the TiH2/ZnS(001) interface was studied in ML-r2SCAN with HSE06 band edges (remark: this method failed a lab check), where its Schottky barrier height for electrons equals 0.99 eV. Within ML-r2SCAN+rVV10, a (111) slab of ZnSrCa2Se4 (zinc strontium calcium selenide) [P2/m, No. 10] (from the bulk band edges) is found to have an IP of 4.81 eV. the Mo2B/Si(111) interface, with interfacial Ag was studied in ML-r2SCAN, where its γ_int equals 1.31 J/m². As0.22Sb0.26Te0.2Se0.32 glass was studied in an ML model of a learned potential, where its density (d) equals 5.21 g cm⁻³. The (01-1) surface of CoGa5(BO3)6 [P-1] was studied in an ML model of the study of adsorption in HSE06 (starting from r2SCAN's structures), where its HSE06 ΔE_ads(O) equals 3.55 eV. Within ML-r2SCAN, the Pd2Si/In2AsP(001) interface is found to have a γ_int of 0.86 J/m². LiEu2Al(CN2)4 [C2/c] was studied in ML-r2SCAN, where its shear modulus equals 26.4 GPa. Within ML-r2SCAN with HSE06 band edges, Fe incorporated on the Sn sublattice (Fe_{Sn}) in intermetallic HfNiSn [F-43m, No. 216] (remark: further charges may be stable) is found to have a (+/0) thermodynamic transition level above the valence band edge of 0.10 eV.